ML-r²SCAN gives Nb2V4Si3C3 [C2/c] a bulk modulus of 213 GPa.